Estimates from a network trained on simulations for real and hypothetical materials.

crystal  symmetry  theory  electron density-of-states effective mass [m_e]
NaGaBiCl₆  P3̄1c, no. 163  ML-r2SCAN+rVV10  3.1
Na2CaGeCl6  R3  ML-r2SCAN+rVV10  3.2
CaPtO₃  R3̄, no. 148  ML-r2SCAN  11.2
KCrTeSe  F4̄3m, no. 216  ML-r2SCAN+rVV10  1.14